Values estimated by a neural network for materials that may not exist

ML-r2SCAN meta-GGA predicts that a (202̄1)-oriented V₂CdC surface [P3̄m1, No. 164] has a WF of 3.99 eV.

ML-r2SCAN meta-GGA predicts that a (111)-oriented Fe₃Al surface [Pm3̄m, No. 221] has a γ_surf of 2.18 J/m².

ML-r2SCAN meta-GGA gives the NbC/Ga₂AsSb(001) interface an interface energy of 0.98 J/m².

ML-r²SCAN+rVV10 predicts that Ga₂Te₃ [R3m, No. 160] has a predicted Eg of 0.30 eV.

an ML model of the study of a defect (r²SCAN, against HSE06's band edges) gives Na at the Cd position in CdZnSi₂P₄ [I4̄, No. 82] (remark: further charges may be stable) a ΔHf of the defect at EF = E_VBM + Eg/2 in its most favorable growth limit of 1.06 eV.

ML-r²SCAN+rVV10 gives Fr₂NpCl₆ [Fm3̄m, No. 225] a formation energy from the elements of -2.36 eV atom⁻¹.

ML-r2SCAN meta-GGA gives Hf and Ni on each other's sites in NiHfO₃ [R3c, No. 161] (charge: 0) a site-exchange energy for two neighboring atoms of 1.32 eV.

ML-r²SCAN+U gives Ca₄CrV₃O₁₂ [P3̄m1, No. 164] a formation energy from the elements of -2.89 eV atom⁻¹.

ML-r²SCAN with HSE06 band edges gives the Zr₃Au/GaAs(110) interface (remark: this method failed a lab check) an n-type Schottky barrier height of 0.49 eV.

ML-r²SCAN+rVV10 with HSE06 band edges gives a film of Te(101̄0) (P3₁21) on Ba₂HfS₄(001) (I4/mmm) a valence band offset of Te with respect to Ba₂HfS₄ of 1.06 eV.

ML-r²SCAN+rVV10 predicts that a (113)-oriented Te₂Si₃ surface [Pmmn, No. 59] has a WF of 4.53 eV.

ML-r²SCAN+U gives Mn₈TiSi₁₅O₄₀ [P1̄, No. 2] a formation energy from the elements of -2.83 eV atom⁻¹.

ML-r2SCAN meta-GGA predicts that a (001)-oriented Ti₂CrRh₉ surface [P4/mmm, No. 123] has a γ_surf of 2.53 J/m².

ML-r²SCAN+rVV10 gives amorphous As19In19Se62 (remark: a learned potential made the glass) a formation energy E_f of -0.29 eV atom⁻¹.

ML-r2SCAN meta-GGA gives the (21-30) surface of Sr2Sn3O8 [P63mc] (from the bulk band edges) an ionization energy of 5.90 eV.

ML-r2SCAN meta-GGA gives Be in the Pd matrix (T = 400 K) a free energy change per solute atom on segregation from the bulk to grain boundaries of -0.55 eV.

ML-r²SCAN+rVV10 predicts that K₃P(0001) (P6₃/mmc)/SrBi₂Ta₂O₉(100) (Cmc2₁) (remark: this method failed a lab check) has an ideal work of separation (W_sep) of 1.04 J/m².

ML-r²SCAN with HSE06 band edges gives V on Cu's site in Cu3PS4 [Pmn21] (remark: further charges may be stable) a trap level Et − Ev (0/−) of 1.66 eV.

an ML model of a dielectric-dependent hybrid with spin–orbit coupling predicts that K0.5Na0.5TaO3/BaSn0.75Ge0.25O3 on PrScO3(001) (remark: this method failed a lab check) has a conduction band offset of BaSn₀.₇₅Ge₀.₂₅O₃ with respect to K₀.₅Na₀.₅TaO₃ of -1.21 eV.

ML-r²SCAN+rVV10 predicts that BeCd₄Sb₄Te₄Se₇ [C2/m, No. 12] has an effective mass of holes of 0.57 m₀.

ML-r2SCAN meta-GGA gives Ni₅ZnS [P4/mmm, No. 123] a predicted Eg of 0.00 eV.

ML-DFT (PBEsol) gives Ce₃₆SiN₃₆ [Cm, No. 8] a K0 of 146 GPa.

ML-r²SCAN+U gives Mg2Mn3O8 [R3m] a K0 of 149 GPa.

ML-r²SCAN with hybrid band edges gives the interface between La₀.₇Al₀.₃O₁.₅ and Si (remark: a learned potential made the glass; this method failed a lab check) a conduction-band offset ΔEc (La₀.₇Al₀.₃O₁.₅ minus Si) of 1.98 eV.

ML-r2SCAN meta-GGA predicts that CrY/HfO₂ (remark: a learned potential made the glass; this method failed a lab check) has an EWF of 3.30 eV.

ML-r²SCAN+rVV10 predicts that La–Ta–Al–O glass (25.8 at.% La, 9.1 at.% Ta, 1.5 at.% Al and 63.6 at.% O) (remark: a learned potential made the glass) has a formation energy E_f of -3.59 eV atom⁻¹.

ML-r²SCAN+rVV10 gives GeSe glass (atomic ratio Ge:Se = 78:22) (remark: a learned potential made the glass) a formation energy E_f of 0.08 eV atom⁻¹.

ML-r²SCAN+rVV10 with HSE06 band edges gives a film of KErTe₂(101̄4) (R3̄m) on GeTe(100) (Fm3̄m) (remark: 4f levels left out) a valence band offset of KErTe₂ with respect to GeTe of -0.78 eV.

ML-r2SCAN meta-GGA predicts that FeO(SeO₃) [Pc, No. 7] has an ε∞ (r2SCAN) of 4.30.

an ML model of the study of adsorption in HSE06+D4 (starting from r²SCAN's structures) gives a (011̄2)-oriented CuFO₃ surface [R32, No. 155] an E_ads of OH (HSE06+D4) of 1.66 eV.

ML-r²SCAN+rVV10 with HSE06 band edges predicts that monolayer WSSe (S side down) on NiTe2 (remark: this method failed a lab check) has an n-type Schottky barrier height of 0.64 eV.

an ML model of a dielectric-dependent hybrid with spin–orbit coupling predicts that β-Al₁.₂₅In₀.₅Ga₀.₂₅O₃/β-Al₁.₂₅In₀.₂₅Ga₀.₅O₃ grown on β-Al₀.₇₅Ga₁.₂₅O₃(001) (remark: this method failed a lab check) has a valence band offset of β-Al₁.₂₅In₀.₅Ga₀.₂₅O₃ with respect to β-Al₁.₂₅In₀.₂₅Ga₀.₅O₃ of 0.17 eV.